Estimated by a model fitted to DFT

crystal; theory; remark; work of separation [J/m²]
Pnma Sr2Ge(010) on C2/c CaGa4O7(100); estimated r2SCAN+rVV10; -; 2.27
Ru(0001)/Ta₅N₆(0001) stack; estimated r2SCAN+rVV10; -; 3.07
Pnma TiSi(001) on P4/mmm TiAl(001); estimated r2SCAN+rVV10; -; 3.81
YCu₅(112̄1)/NdSb(100) stack; estimated r2SCAN+rVV10; -; 1.87
Ta₄N₅(100)/TaAs(101) stack; estimated r2SCAN+rVV10; -; 2.4
Ni(100)/Ru(0001) stack; estimated r2SCAN+rVV10; -; 5.24
interface between Au(001) and ZrSi(111); estimated r2SCAN+rVV10; this method has passed no lab check, and failed one on pairs that react; 2.82
interface between Mg(0001) and PtSi(210); estimated r2SCAN+rVV10; this method has passed no lab check, and failed one on pairs that react; 2.23
BaZnOS(110)/cubic HfO₂(110) stack; estimated r2SCAN+rVV10; -; 1.55
NbO(110)/KI(110) stack; estimated r2SCAN+rVV10; this method failed a lab check: work of separation; 0.49
Ga₂Te₅(100)/Cs₂S₃(110) stack; estimated r2SCAN+rVV10; -; 0.42
W₅Si₃(110)/NiAl(110) stack; estimated r2SCAN+rVV10; -; 3.69
Pd₂B(101)/Hf₅Al₃N(101̄0) stack; estimated r2SCAN+rVV10; -; 3.88
BaO₂H₂(001)/La₂SiO₅(100) stack; estimated r2SCAN+rVV10; -; 1.48
interface between Na(110) and Pd₂Si(101̄1); estimated r2SCAN+rVV10; this method has passed no lab check, and failed one on pairs that react; 1.54
Cu₃Ge(100)/Rb₂O(110) stack; estimated r2SCAN+rVV10; this method failed a lab check: work of separation; 1